Estimates, from a fitted model

ML-estimated optical refractive index:
CsMo2Na3O8 = 1.68
Rb2Co2Se0.12S2.88O12 = 1.60
Ag2Mn2O12Se3 = 1.96
P63/mmc Rb0.03Cs0.97TmS2 = 2.21
Cr2Er2EuO10V = 2.26
cubic CaF6NiSr (Fm-3m) = 1.44
Zn1.007Te0.945Sb0.0485Sn0.0005 = 2.85
Zr0.8Bi0.2O1.893 = 2.27
Pb2CP2O3 = 2.54
C2H8Li2O3Pt = 1.70
DyAl3Pb2O8 = 1.94
CuISbSe2 = 3.62
Sn0.85Ge0.15Se2 = 2.97
KLiO11Se3Tb2 = 1.72
BrGaS4Sr3 = 2.11
CLi3O7Te2 = 1.82
Br3Co = 2.37
Cl6CrK3 = 1.64
(PH4)2IrF6 = 1.51
Cl7CrKNa3 = 1.63
MgO6Si2Sr = 1.67
Cl4CuLi4O2Rb2 = 1.65